Within ML-r2SCAN+rVV10 shifted to the HSE06 gap, KScNpCl₆ [P3̄1c] is found to have a nc(589 nm) of 1.68.
CsCeAuSe₃ [Cmcm] was studied in ML-r2SCAN+rVV10 shifted to the HSE06 gap, where its nc(589 nm) equals 3.53.
Within ML-r2SCAN shifted to the HSE06 gap, La₆ZnSn₂S₁₄ [P1] is found to have a nc(589 nm) of 2.65.
Within ML-r2SCAN shifted to the HSE06 gap, KPdPaS3 [Cmcm] is found to have a nc(589 nm) of 3.78.
Lu₄Mg₆AlRhO₁₅ [C2/c] was studied in ML-r2SCAN shifted to the HSE06 gap, where its nc(589 nm) equals 1.90.
Within ML-r2SCAN+rVV10 shifted to the HSE06 gap, CsSnBr2Cl [I4/mcm] is found to have a nc(589 nm) of 2.52.
SrNb₂O₆ [C222₁] was studied in ML-r2SCAN shifted to the HSE06 gap, where its nc(589 nm) equals 2.20.
Within ML-r2SCAN shifted to the HSE06 gap, YCdVO₄ [I4̄m2] is found to have a nc(589 nm) of 2.11.
Within ML-r2SCAN+U shifted to the HSE06 gap, Y₂CoGaO₆ [R3̄] is found to have a nc(589 nm) of 2.16.
Within ML-r2SCAN shifted to the HSE06 gap, Cs₂ZrF₆ [P3̄m1] is found to have a nc(589 nm) of 1.51.
CoCrTeO₆ [P4₂nm] was studied in ML-r2SCAN+U shifted to the HSE06 gap, where its nc(589 nm) equals 2.55.
Within ML-r2SCAN+U shifted to the HSE06 gap, K₂FeF₅·H₂O [C2/c] is found to have a nc(589 nm) of 1.48.
Within ML-r2SCAN+rVV10 shifted to the HSE06 gap, KZnBiI₆ [P3̄1c] is found to have a nc(589 nm) of 2.32.
TaOCl₂ [C2/m] was studied in ML-r2SCAN+rVV10 shifted to the HSE06 gap, where its nc(589 nm) equals 2.53.
Within ML-r2SCAN shifted to the HSE06 gap, YNbPt₂Sn₂ [Pmn2₁] is found to have a nc(589 nm) of 5.62.
Cs₃Rb₂AgBi₂ [R3̄m] was studied in ML-r2SCAN shifted to the HSE06 gap+SOC, where its nc(589 nm) equals 4.15.